Estimates from a network trained on simulations (not first-principles results):

We ran ML-r2SCAN with HSE06 band edges on fluorine-site sulfur (SF) in monoclinic SrYF5 (C2/c) (at the defect's most favorable μ limit) (remark: further charges may be stable) and found that its formation energy E_f of the defect with charge -1 for a Fermi level at the top of the valence band is 7.59 eV.

When a native chlorine interstitial (Cl_i) in cubic Rb2NaTbCl6 (Fm-3m) (at the defect's most favorable μ limit) is calculated with ML-r2SCAN+rVV10 with HSE06 band edges (remark: further charges may be stable), the formation energy E_f of the defect with charge -1 for a Fermi level at the top of the valence band is 3.70 eV.

We ran ML-r2SCAN+rVV10 with HSE06 band edges on a hydrogen interstitial (H_i) in tetragonal AgZn2AlTe4 (I-42m) (at the defect's most favorable μ limit) (remark: further charges may be stable) and found that its formation energy E_f of the defect with charge -1 for a Fermi level at the top of the valence band is 2.85 eV.

We ran ML-r2SCAN+rVV10 with HSE06 band edges on interstitial H in GaS (P-6m2) (in the growth that favours it most) (remark: further charges may be stable) and found that its formation energy E_f of the defect with charge -1 for a Fermi level at the top of the valence band is 3.20 eV.

When a vacancy on the aluminum sublattice (VAl) in hexagonal AlSb (aluminium antimonide) (P63mc) (at the defect's most favorable μ limit) is calculated with ML-r2SCAN+rVV10 with HSE06 band edges (remark: further charges may be stable), the formation energy E_f of the defect with charge -1 for a Fermi level at the top of the valence band is 2.92 eV.

We ran ML-r2SCAN+rVV10 with HSE06 band edges on Zn vacancy in HgZnTe2 (P-4m2) (in the growth that favours it most) (remark: further charges may be stable) and found that its formation energy E_f of the defect with charge -1 for a Fermi level at the top of the valence band is 1.38 eV.

We ran ML-r2SCAN with HSE06 band edges on selenium-site bromine (BrSe) in monoclinic AgAlSeS (Cc) (at the defect's most favorable μ limit) (remark: further charges may be stable) and found that its formation energy E_f of the defect with charge -1 for a Fermi level at the top of the valence band is 4.71 eV.

When a vacancy on the tungsten sublattice (VW) in cubic CuW (P213) (at the defect's most favorable μ limit) is calculated with ML-r2SCAN with HSE06 band edges (remark: further charges may be stable), the formation energy E_f of the defect with charge -1 for a Fermi level at the top of the valence band is 3.40 eV.

We ran ML-r2SCAN with HSE06 band edges on fluorine-site oxygen (OF) in tetragonal MgF2 (magnesium difluoride) (P42/mnm) (at the defect's most favorable μ limit) (remark: further charges may be stable) and found that its formation energy E_f of the defect with charge -1 for a Fermi level at the top of the valence band is 6.94 eV.

When selenium-site hydrogen (HSe) in hexagonal InSe (indium(II) selenide) (P63/mmc) (at the defect's most favorable μ limit) is calculated with ML-r2SCAN+rVV10 with HSE06 band edges (remark: further charges may be stable), the formation energy E_f of the defect with charge -1 for a Fermi level at the top of the valence band is 2.44 eV.

We ran ML-r2SCAN with HSE06 band edges on a cesium-on-sulfur antisite (CsS) in rhombohedral ZnAl4Cs4S (R3m) (at the defect's most favorable μ limit) (remark: further charges may be stable) and found that its formation energy E_f of the defect with charge -1 for a Fermi level at the top of the valence band is 3.31 eV.

When Mg on Ti's site in Mg3Ti2O7 (Cmc21) (in the growth that favours it most) is calculated with ML-r2SCAN with HSE06 band edges (remark: further charges may be stable), the formation energy E_f of the defect with charge -1 for a Fermi level at the top of the valence band is 4.21 eV.

When interstitial H in Cs2Te3 (Cmc21) (in the growth that favours it most) is calculated with ML-r2SCAN+rVV10 with HSE06 band edges (remark: further charges may be stable), the formation energy E_f of the defect with charge -1 for a Fermi level at the top of the valence band is 2.38 eV.

We ran ML-r2SCAN with HSE06 band edges on silicon-site aluminum (AlSi) in monoclinic Mg2Si2As3P (C2) (at the defect's most favorable μ limit) (remark: further charges may be stable) and found that its formation energy E_f of the defect with charge -1 for a Fermi level at the top of the valence band is 1.43 eV.

We ran ML-r2SCAN with HSE06 band edges on zinc-site aluminum (AlZn) in tetragonal ZnSiP2 (zinc silicon diphosphide) (I-42d) (at the defect's most favorable μ limit) (remark: further charges may be stable) and found that its formation energy E_f of the defect with charge -1 for a Fermi level at the top of the valence band is 3.66 eV.

We ran ML-r2SCAN+rVV10 with HSE06 band edges on a vacancy on the sulfur sublattice (VS) in monoclinic SiS2 (silicon(IV) sulfide) (P21/c) (at the defect's most favorable μ limit) (remark: further charges may be stable) and found that its formation energy E_f of the defect with charge -1 for a Fermi level at the top of the valence band is 4.87 eV.

We ran ML-r2SCAN with HSE06 band edges on oxygen-site fluorine (FO) in orthorhombic PbSeO3 (lead(II) selenite) (Pnma) (at the defect's most favorable μ limit) (remark: further charges may be stable) and found that its formation energy E_f of the defect with charge -1 for a Fermi level at the top of the valence band is 3.62 eV.

We ran ML-r2SCAN with HSE06 band edges on scandium-site tin (SnSc) in orthorhombic LaScO3 (lanthanum scandium oxide) (Pnma) (at the defect's most favorable μ limit) (remark: further charges may be stable) and found that its formation energy E_f of the defect with charge -1 for a Fermi level at the top of the valence band is 6.03 eV.

We ran ML-r2SCAN+rVV10 with HSE06 band edges on chlorine-site phosphorus (PCl) in triclinic TlRe3Se4Cl2 (P-1) (at the defect's most favorable μ limit) (remark: further charges may be stable) and found that its formation energy E_f of the defect with charge -1 for a Fermi level at the top of the valence band is 2.82 eV.

When a hydrogen interstitial (H_i) in tetragonal Hf3SiO8 (I-42m) (at the defect's most favorable μ limit) is calculated with ML-r2SCAN with HSE06 band edges (remark: further charges may be stable), the formation energy E_f of the defect with charge -1 for a Fermi level at the top of the valence band is 6.42 eV.

When lead-site silver (AgPb) in cubic PbSe (lead monoselenide) (Fm-3m) (at the defect's most favorable μ limit) is calculated with ML-r2SCAN+rVV10 with HSE06 band edges (remark: further charges may be stable), the formation energy E_f of the defect with charge -1 for a Fermi level at the top of the valence band is 0.21 eV.

We ran ML-r2SCAN+rVV10 with HSE06 band edges on substitutional phosphorus (PB) in orthorhombic B (elemental boron) (Cmce) (at the defect's most favorable μ limit) (remark: further charges may be stable) and found that its formation energy E_f of the defect with charge -1 for a Fermi level at the top of the valence band is 5.30 eV.

We ran ML-r2SCAN+rVV10 with HSE06 band edges on an iodine-on-sulfur antisite (IS) in cubic Hg3S2I2 (I213) (at the defect's most favorable μ limit) (remark: further charges may be stable) and found that its formation energy E_f of the defect with charge -1 for a Fermi level at the top of the valence band is 3.56 eV.